ML-r2SCAN predicts that a neutral S vacancy in Ho2SeS2 (P3121) (at the S-rich extreme) has an energy of formation of 4.8 eV. ML-r2SCAN+rVV10 gives a-In16Ge20Te38S26 (remark: a learned potential made the glass) a density ρ of 4.9 g/cm³. ML-r2SCAN predicts that CrY3C3 (Cmcm) has a plasma energy ħω_p of 1.9 eV. ML-r2SCAN gives amorphous 92.5SiO2-5.4La2O3-2.2Al2O3 (mol%) (remark: a learned potential made the glass) a ΔEf of -3.0 eV/atom.